Surrogate-model predictions

formula & space group & system & method & remark & result \\
\hline
HfO2 & Pca21 & 1NN complex of Br substituting for O with the Zr_Hf substitutional defect & ML-HSE06 & - & binding energy (positive if they attract) (Br_O(-1) + Zr_Hf(0) → Br_O–Zr_Hf(-1)) 0.28 eV \\
crystalline InGaZnO4, with Ga and Zn ordered in rows & - & Si_Zn-V_Zn complex & estimated HSE06 & - & binding energy with the Fermi level at mid-gap 1.75 eV \\
α-quartz SiO2 & - & Cd_Si-F_O pair & estimated HSE06 & - & defect-pair binding energy for Cd_Si(-2) + F_O(+1) → Cd_Si–F_O(-1) 4.02 eV \\
rutile GeO2 & - & first-neighbour pair formed by Sb on the Ge sublattice and Ca at a site normally held by Ge & ML-estimated HSE06 & shallow levels aren't counted & thermodynamic 0/-1 level above the valence band 0.96 eV \\
orthorhombic YF3 & - & +2 state of Sr atom at an interstitial site & ML-estimated r2SCAN & - & migration energy 1.72 eV \\
sapphire (Al2O3) & - & nearest-neighbor pair of a Li_i interstitial and silicon on the oxygen site & ML-estimated HSE06 & shallow levels aren't counted & energy of the +5/+3 transition above the valence band top 2.01 eV \\
orthorhombic Si2N2O & - & Se_N-V_N pair in charge state +2 & estimated HSE06 & - & energy barrier for diffusion (excluding formation) 4.73 eV \\
4H-SiC & P63mc & Be_Si-Se_C pair & ML-HSE06 & - & binding energy for all-neutral constituents 6.91 eV \\
bulk 2H-WS2 & - & diffusing Br interstitials carrying total charge +1 & ML-predicted r2SCAN & - & migration energy 0.75 eV \\
alpha-SnO & P4/nmm & Br on O's site next to S on O's site & ML-estimated HSE06 & - & pair binding energy at total charge +1 0.08 eV \\
2H-MoS2 & P63/mmc & S vacancy beside Hf substituting for Mo & ML-HSE06 & - & binding energy (positive if they attract) (Hf_Mo(0) + v_S(0) → Hf_Mo–v_S(0)) 0.39 eV \\
silicon & - & H(Si) diffusing via V(Si) with charge -1 & estimated r2SCAN & - & migration barrier 1.74 eV \\
wurtzite GaN & P63mc & Ti atom occupying a Ga site paired with an extra, interstitial Li atom & estimated HSE06 & - & binding energy (attraction positive) for Ti_Ga(+1) + Li_i(+1) → Ti_Ga–Li_i(+2) -0.38 eV \\
TiO2 & P42/mnm & Ge interstitial in the +2 charge state, rutile & ML-estimated HSE06 & - & energy barrier for diffusion (excluding formation) 1.12 eV \\
beta-Si3N4 & P63/m & Ge substituting for Si paired with Te substituting for N & ML-estimated HSE06 & - & stabilization energy of the pair in Ge_Si(-2) + Te_N(0) → Ge_Si–Te_N(-2) 1.66 eV \\
cubic Y2O3 & Ia-3 & Cl_O-In_Y complex & surrogate HSE06 & - & binding energy, neutral complex from neutral partners 0.97 eV \\
zinc-blende GaAs & F-43m & Cu on Ga's site next to interstitial C & surrogate HSE06 & shallow levels aren't counted & -1/-2 ionization level above the VBM 0.96 eV \\
ZnTe & F-43m & complex of tin replacing a zinc atom and tantalum replacing a zinc atom & estimated HSE06 & shallow levels aren't counted & ε(+3/+1) − E_V 0.65 eV \\
InGaAs2 & P-4m2 & migration of interstitial Ru, ordered zinc-blende, charge 0 & ML-r2SCAN & - & activation energy for migration 0.71 eV \\
Hf0.5Zr0.5O2 in hafnia's polar orthorhombic form, with Hf and Zr in alternate (001) planes & - & La on the Zr site next to Sc replacing a Hf atom & estimated HSE06 & shallow levels aren't counted & CBM-referenced depth of ε(0/-2) 4.32 eV \\
Cu2O & Pn-3m & Mn interstitial carrying total charge +2, cuprite & ML-r2SCAN & - & migration barrier 0.44 eV \\
monoclinic ZrO2 & P21/c & As occupying one Zr site with an extra H atom between lattice sites as its nearest neighbour & ML-HSE06 & - & binding energy of the pair in charge state -2 0.65 eV \\
wurtzite AlN & P63mc & interstitial Cr next to interstitial H & estimated HSE06 & - & defect-pair binding energy for Cr_i(+2) + H_i(+1) → Cr_i–H_i(+3) -0.83 eV \\
hafnon (HfSiO4) & - & gallium on the hafnium site paired with indium at a hafnium site & estimated HSE06 & - & binding energy (attraction positive) for Ga_Hf(0) + In_Hf(0) → Ga_Hf–In_Hf(0) 0.58 eV \\